Estimates, from a fitted model

For each compound: ML-estimated band gap E_g [electronvolts]; ML-estimated volume per atom [Å³ per atom]; ML-estimated bulk modulus [GPa]; ML-estimated thermal conductivity [W m⁻¹ K⁻¹]
La2.25Bi0.75Se2NO11 | 3.98 15.02 66 1.21
Pb0.85Ba0.15O2 | 1.76 14.54 114 2.75
Be3Sb1.5P0.5 | 0.69 16.00 73 9.6
ordered ZnGeAs0.5Sb1.5 (No. 5) | 0.57 26.5 60 3.95
Ni0.5Os0.5SbS | 0.67 18.02 118 3.65
Lu2PbNiO6 | 1.96 12.05 172 2.41
Cu3Na0.8Li0.2Hg2O6 | 1.56 12.84 83 1.97
As4Ge3 | 0.82 22.9 46.7 5.1
Mg2MnSb2 | 0.84 25.2 39.0 2.62
Fe0.97Sb1.96Ga0.03As0.02O4 | 1.97 15.53 49.0 2.33
CdGaInSe4 | 2.12 26.9 37.1 1.68
Mg0.03InP0.97 | 1.43 25.4 68 26.6
S8Se2VY | 1.35 23.6 20.1 1.31
Ag3ScSe3 | 0.86 21.8 58 0.394
Li0.04Ag0.96InSe2 | 1.32 27.1 44.4 0.84
SnH5CI2.67Br0.33N2 | 1.63 20.6 9.9 1.11
W0.9S0.1O2 | 1.35 12.28 189 6.9
ClLa3O4 (No. 15) | 5.20 18.56 87 3.33
Br2Cs7H2O5Sb | 3.65 28.4 16.0 0.482
O7Sb2Sn2 | 3.32 13.80 95 3.71
AgHo3K2S6 | 2.79 24.3 55 1.49
GaKO6S2 | 5.63 14.43 31.9 2.33
La2Mn2O3S2 (No. 139) | 1.75 16.84 85 2.26
Sr2NiSeO6 | 3.60 11.95 133 2.51
LiZn4SbP6Sn3 | 1.10 22.0 62 2.22
BaGe4N7Y (No. 186) | 3.53 13.48 147 4.62
Cs3Sb1.9I0.1Cl9 | 2.88 33.2 13.3 0.386
CsIn0.6Ga0.4Sn2Se6 | 2.00 31.5 20.7 0.50
NiO0.2Se0.8 | 0.33 14.77 102 5.1
Ca2MoNiO6 | 1.96 11.38 148 2.67
HfRb3S11Ta2 | 2.01 26.4 23.0 0.80
Zn0.84Be0.04Mn0.03Mg0.09Se (F-43m) | 2.82 22.8 65 3.92